Calculated results with some random noise added

Calculations on Mg on Hf's site next to Zr on Hf's site in monoclinic HfO2 (P21/c) with approximate HSE06 yield a transition level ε(0/2-) measured from the VBM of 1.2 eV. Calculations on a Si vacancy in 4H-SiC with approximate HSE06 (remark: v_Si(+1) can rearrange into a lower defect; v_Si can rearrange into a lower defect; at or just beyond a band edge in HSE06) yield a transition level ε(+/0) measured from the VBM of -0.46 eV. With approximate HSE06, we obtain for Sn on Si's site next to Zn on Si's site in diamond cubic Si (Fd-3m) a binding energy E_b for E_F at the VBM (positive means attraction) of 0.25 eV. Calculations on C on O's site next to Ca on Al's site in α-Al2O3 (R-3c) with approximate HSE06 (remark: the host may rearrange around C_O–Ca_Al(+2); the host may rearrange around C_O–Ca_Al(+3)) yield a transition level ε(3+/2+) measured from the VBM of 2.12 eV. With approximate HSE06, we obtain for N replacing O next to Ca replacing Ga in monoclinic Ga2O3 a binding energy E_b for Ca_Ga′ + N_O^{×} -> (Ca_Ga–N_O)′ (positive means attraction) of -1.1 eV. Calculations on In_i migration in wurtzite AlN (P6_3mc) (charge state +3) with approximate r2SCAN (remark: r2SCAN's barrier changed by +0.38 eV from the smaller supercell to the larger, so it may not be converged in the cell's size; In r2SCAN a form with the displaced host atom further from the guest, or the host further rearranged, lies up to 0.3 eV below the lowest compact form) yield an E_m in the (0 0 1) plane of 2.05 eV. With approximate HSE06, we obtain for Sr replacing Zr next to C replacing O in m-ZrO2 a transition level ε(2-/4-) measured from the VBM of 4.36 eV. With approximate HSE06, we obtain for Cd replacing Ga next to B replacing Ga in wurtzite GaN (P6_3mc) a binding energy E_b for B_Ga^{×} + Cd_Ga^{×} -> (B_Ga–Cd_Ga)^{×} (positive means attraction) of 0.5 eV.